Predictions of a model fitted to DFT for known or invented materials.

ML-r2SCAN meta-GGA run on BaTiTh3O9 (P-6c2) finished: vibrational free energy F_vib at T = 200 K = 41.5 meV/atom